Calculated results with some random noise added

| Compound | Space group | System | Theory | Remark | Result |
|---|---|---|---|---|---|
| Ge | - | C diffusing interstitially, neutral, unpaired electrons: 2 | approximate HSE06 | - | barrier to long-range migration in three dimensions 0.47 eV |
| monoclinic HfO2 | P21/c | Mg on Hf's site next to Sn on Hf's site | approximate HSE06 | the host may rearrange around Mg_Hf–Sn_Hf(+2); the host may rearrange around Mg_Hf–Sn_Hf(+1); a lower state of Mg_Hf–Sn_Hf(+1) may be missing | E(2+/+) - E_VBM -0.25 eV |